{"compound": "ML MoSSe (Se side down) in contact with Cu3Au (111)", "method": "ML-r2SCAN+rVV10 with HSE06 band edges", "remark": "this method failed a lab check", "Schottky barrier Φn [eV]": 0.76}
{"compound": "CaO (100) [Fm-3m]/Ge (110) [Fd-3m] heterojunction", "method": "ML-r2SCAN+rVV10 with HSE06 band edges", "valence band offset Ev(CaO) − Ev(Ge) [eV]": -2.74}
{"compound": "Zn3(HPO4)(SO3)2·H2O", "space_group": "P-1", "system": "(101) surface, from the bulk band edges", "method": "ML-r²SCAN", "ionization energy [eV]": 7.76}
{"compound": "C4TaTi5", "space_group": "#12", "system": "carbon vacancy migration, path: the easiest", "method": "ML-r2SCAN on a learned potential's paths", "barrier height for migration [eV]": 3.40}
{"compound": "Gd3Si5 on InAlAs2(110)", "method": "ML-r2SCAN with HSE06 band edges", "remark": "this method failed a lab check; 4f levels left out", "Schottky barrier Φn [eV]": 0.39}
{"compound": "ML MoSSe (S side down) in contact with Al (100)", "method": "ML-r2SCAN+rVV10", "ideal work of separation (unrelaxed) [J/m²]": 0.49}
{"compound": "FeHg", "space_group": "#123", "system": "(001) face", "method": "ML-r²SCAN", "surface energy per unit area [J/m²]": 0.87}
{"compound": "IrGa/H-terminated diamond (001) contact", "method": "ML-r²SCAN", "interfacial energy [J/m²]": 1.20}
{"compound": "SnBO3", "space_group": "P21/c", "method": "ML-HSE06", "static dielectric constant κ": 9.8}
{"compound": "NdO5PrSr2", "space_group": "#5", "method": "ML-r²SCAN", "shear modulus μ [GPa]": 52}
{"compound": "MgSe", "space_group": "#72", "method": "ML-r²SCAN", "hole mass [m_0]": 1.17}
{"compound": "HfRu (110) [Pm-3m]/W (110) [Im-3m] junction", "method": "ML-r2SCAN+rVV10", "remark": "this method failed a lab check", "work per unit area to separate the interface into two free surfaces [J/m²]": 5.58}
{"compound": "AgLaSrTe3", "space_group": "#11", "system": "(001) face", "method": "ML-r2SCAN+rVV10", "surface energy per unit area [J/m²]": 0.54}
{"compound": "F6GeRb2", "space_group": "#71", "system": "(001) face, from the bulk band edges", "method": "ML-HSE06", "ionization energy [eV]": 9.06}
{"compound": "BaTiSi3O9 (11-20) [P-6c2]/4H SiC (0001)B heterojunction, lattice match 2", "method": "ML-r2SCAN+rVV10 with HSE06 band edges", "valence band offset Ev(BaTiSi3O9) − Ev(SiC) [eV]": -2.50}
{"compound": "PbTe (100) [Fm-3m]/BaNiF6 (10-10) [R-3m] junction", "method": "ML-r2SCAN+rVV10", "remark": "this method failed a lab check", "work per unit area to separate the interface into two free surfaces [J/m²]": 0.77}
{"compound": "Ni4PrSn2", "space_group": "#140", "system": "neutral praseodymium-site vacancy, Pr-rich conditions", "method": "ML-r²SCAN", "formation energy [eV]": 3.89}
{"compound": "CaSc2O4", "space_group": "Cmcm", "system": "Pu on Ca's site, in the growth that favours it most", "method": "ML-r2SCAN with HSE06 band edges", "remark": "further charges may be stable", "ΔHf (EF = E_VBM + Eg/2) [eV]": -1.64}
{"compound": "amorphous Ga45Te55", "method": "an ML model of a learned potential", "mass density ρm [g/cm^3]": 5.04}
{"compound": "LiMn11O36STi11", "space_group": "#1", "method": "ML-HSE06", "predicted band gap [eV]": 1.74}
{"compound": "MoNb6Ni", "space_group": "#139", "method": "ML-r²SCAN", "plasma energy [eV]": 4.58}
{"compound": "Al (111)/Si-terminated W5Si3-structured W5Si3 (110)", "method": "ML-r2SCAN+rVV10", "remark": "this method failed a lab check", "reversible work per unit area to separate the interface into two free surfaces [J/m²]": 2.31}
{"compound": "Ti3Ag3Se", "space_group": "Fd-3m", "method": "ML-r²SCAN", "direction-averaged coefficient of linear thermal expansion (CLTE) at 300 K [ppm/°C]": 14.2}
{"compound": "Al2F4H6N8O9Se2", "space_group": "#43", "method": "ML-r2SCAN+rVV10", "hole mass [m_0]": 14.8}
{"compound": "interface between crystalline Pd3Mo and ZrO2", "method": "ML-r²SCAN", "remark": "a learned potential made the glass", "work of separation W_sep without relaxation [J/m²]": 2.03}
{"compound": "amorphous 70.1HfO2-16.9In2O3-13Ga2O3 (mol%)", "method": "ML-r2SCAN+rVV10", "remark": "a learned potential made the glass", "material density [g/cm^3]": 8.04}
{"compound": "Fm-3m Th(100) on Pnma CaTiO3(001)", "method": "ML-r2SCAN+rVV10 with HSE06 band edges", "remark": "this method failed a lab check", "Schottky barrier Φn [eV]": 0.17}
{"compound": "ML GaSe in contact with Ru (0001)", "method": "ML-r2SCAN+rVV10", "ideal work of separation (unrelaxed) [J/m²]": 1.14}
{"compound": "amorphous 41.9Nb2O5-29.1La2O3-29.1SiO2 (mol%)", "method": "ML-r2SCAN+rVV10", "remark": "a learned potential made the glass", "material density [g/cm^3]": 4.93}
{"compound": "face-centered cubic Rh", "system": "isolated Ni solute atom", "method": "ML-r²SCAN", "heat of solution ΔH_sol from the pure element [eV]": 0.16}
{"compound": "Sn4Ti5", "space_group": "#193", "system": "(10-11) face", "method": "ML-r²SCAN", "electron work function [eV]": 4.20}
{"compound": "NbO/O-terminated diamond (001) contact", "method": "ML-r²SCAN", "interfacial energy [J/m²]": -5.65}